Estimates, from a fitted model

Columns: ML-estimated band gap [eV]; ML-estimated CTE [10⁻⁶/K]
Ce4Ta3AsO16 | 3.20 7.4
Ta0.9Zn2P0.1N3 | 2.66 6.3
Te3PCu | 0.79 14
SnAgCs2Se4 | 1.75 25
ZnSr2SeS6 (C2/m, monoclinic) | 2.35 16
NiO0.6F0.4 | 3.71 13
MoLaN3 | 1.08 9
Ni0.66Fe0.34O | 2.85 11
InBiEuS4Cl (C2/m, monoclinic) | 1.49 13
Ba3InS4I | 3.23 17
Cu2O0.92N0.08 | 2.32 0.3
Zn0.99Ni0.01S | 3.64 6.8
In4As3O10 | 3.33 15
Cu1.89Zn0.11O | 2.36 3.1
ZnTe0.02S0.98 | 3.52 6.9
WS1.88Se0.12 (P63/mmc, hexagonal) | 2.00 7.3
Tl0.1K3.9Hf3Se14 | 1.89 23
B0.99C0.01N | 6.06 2.5
CsSn0.72Ge0.28Br3 | 1.90 28
Rb0.98Cs0.02GeI3 | 1.68 29
Rb2Sb4Se7 | 1.36 26
AlMnNd3Te7 (P63, hexagonal) | 1.02 13
HgCuSCl2 | 2.10 16
BeSb2O6 | 3.84 4.9
Gd0.1Te0.9S | 1.30 18
Al0.6In0.4Sb | 1.27 5.0
As0.85Si0.15PPt | 0.60 7.2
HfP2S3.6Se2.4 (R3, rhombohedral) | 2.18 16
Ge0.997Te0.15Se0.85 | 0.84 14
CrNbCsO6 | 2.19 18
GdScTe3 | 0.40 14
Ag6Dy3TbTe9 | 0.83 15